However they are worded, all statements below give machine-learned estimates of the named method's results, not calculations or measurements. Some random noise has been added.

Our ML-predicted HSE06 estimate of the binding energy (positive if they attract) (between neutral defects) for a defect pair of substitutional carbon on the gallium site and substitutional bromine on the antimony site in gallium antimonide (GaSb) is 1.1 eV.
The short answer is that the ML-predicted r2SCAN separation energy per unit area (after relaxation, impurity kept on the side that minimizes the energy) for the Ag(111)/Ca-terminated orthorhombic perovskite-type CaSnO3(010) interface after the addition of B at an areal density of 7.5 nm^-2 (remark: not checked against measurements) is 1.4 J/m².
Here the pairing energy (> 0 is attractive) for neutral defects for the Pt_i–C_i complex in 3C-SiC is given by ML-predicted HSE06 as about 2.4 eV.
[ML-predicted r2SCAN] The bulk-to-interface segregation energy for the S_Si substitutional defect at the buried interface of ErAu (relaxed from COD 1510124)-covered Si(111) (remark: an idealized interface) is -2.7 eV.
For the Cr(110)/X2 oxyorthosilicate-type Y2SiO5(001) boundary decorated with 9.0 atoms of N per square nanometre (remark: not checked against measurements), the film-substrate work of separation (including relaxation, with the impurity remaining on the surface where it is more stable) expected from ML-predicted r2SCAN is 0.9 J/m².
Turning to the manganese-chromium pair (Mn_Ge–Cr_i) in α-germanium, the ML-predicted HSE06 association energy (neutral pair from neutral constituents, energy cost of separating the pair) amounts to 3.0 eV.
The entry for the Ga3SV complex in Si-I records the ML-predicted HSE06 total binding energy (neutral cluster relative to all its separate neutral parts, positive if bound) as about 6.48 eV.
The short answer is that the ML-predicted r2SCAN work of separation for the RuAl(110)/rock salt-type TiC(001) interface after the addition of 9.4e14 H atoms per square centimetre (remark: not checked against measurements) is about 1.1 J/m².
With ML-predicted r2SCAN+rVV10, the impurity-modified work of separation for the Co(0001)-on-Ti-terminated tetragonal perovskite-type PbTiO3(100) interface carrying an amount of Cr equivalent to 1/3 ML (remark: this method failed a lab check: a work of adhesion's change between two substrates) is 1.98 J/m².
For a W dopant on a Zr site next to a Cd dopant on a Zr site (W_Zr–Cd_Zr) in HfO4Zr (Pc, modeled as an ordered alloy), the binding energy (positive if they attract) (between neutral defects) at the ML-predicted HSE06 level of theory is 1.9 eV.
As for the Nb3Ge/Ge(110) heterointerface hosting a single N interstitial (remark: an idealized interface), the interfacial segregation energy with ML-predicted r2SCAN comes out at -3.09 eV.
The ML-predicted HSE06 functional places the E_bind (energy cost of separating the pair) for neutral defects for a nearest-neighbor Mo_i–Au_Ti pair in tetragonal strontium titanate (I4/mcm) at 6.68 eV.
If ML-predicted HSE06 is used for a vacancy–Sn defect pair (V_Ge–Sn_Ge) in rutile GeO2 (P4_2/mnm), the resulting binding energy (positive if they attract) (between neutral defects) is 0.33 eV.
Evaluating the impurity-modified work of separation for the Ta(110)/Al-terminated 211 MAX-type Ti2AlN(0001) boundary decorated with O at an areal density of 5.2 nm^-2 (remark: this method has passed no lab check, and failed one on pairs that react) with ML-predicted r2SCAN+rVV10 gives about 2.4 J/m².
